Estimated by a model fitted to DFT

ML-r2SCAN+rVV10 run on hexagonal SrP(101̄0)/cubic SrF₂(110) stack finished: W_sep = 0.92 J/m2